Machine-learning estimates, not calculations

According to surrogate r2SCAN+rVV10, P63/mmc Ru(0001) on P6/mmm Li3N(10-10) (remark: this method failed a lab check: work of separation) has a W_sep of 1.61 J m⁻².
According to surrogate r2SCAN+rVV10, a P63/mcm Zr5Si3 (10-10)/Fm-3m Fe3Al (100) stack has a W_sep of 3.91 J m⁻².
According to surrogate r2SCAN+rVV10, a P4/mbm Ta3B2 (110)/P4/mbm Nb3B2 (110) stack has a W_sep of 7.72 J m⁻².
According to surrogate r2SCAN+rVV10, a P4/mmm MnPt (110)/P21/c Co2Al9 (101) stack has a W_sep of 3.48 J m⁻².
According to surrogate r2SCAN+rVV10, the interface between Zr (0001) and TaN-terminated ε-Fe2N-type Ta2N (11−21) (remark: this method has passed no lab check, and failed one on pairs that react) has a W_sep of 4.4 J m⁻².
At the surrogate r2SCAN+rVV10 level, a P63/mcm Zr5Si3 (10-10)/P4/mmm NbIr (100) stack shows a W_sep of 5.17 J m⁻².
At the surrogate r2SCAN+rVV10 level, an I-42d CdSnP2 (110)/F-43m CdTe (110) stack shows a W_sep of 0.49 J m⁻².
According to surrogate r2SCAN+rVV10, a Cmcm NiB (010)/Cmc21 MoP2 (111) stack has a W_sep of 2.4 J m⁻².
At the surrogate r2SCAN+rVV10 level, a P-62m TaN (11-20)/I4/mmm Ba3In2O6 (001) stack (remark: this method failed a lab check: work of separation) shows a W_sep of 1.52 J m⁻².
According to surrogate r2SCAN+rVV10, P6422 TaSi2(0001) on P-3m1 SrZn2As2(0001) (remark: this method failed a lab check: work of separation) has a W_sep of 1.61 J m⁻².
At the surrogate r2SCAN+rVV10 level, a Pm-3m LaMg (110)/I-4 ZnIn2Se4 (100) stack (remark: this method failed a lab check: work of separation) shows a W_sep of 1.63 J m⁻².
According to surrogate r2SCAN+rVV10, a P63/mmc Be (0001)/6H SiC (0001)B stack (remark: this method failed a lab check: work of separation) has a W_sep of 3.14 J m⁻².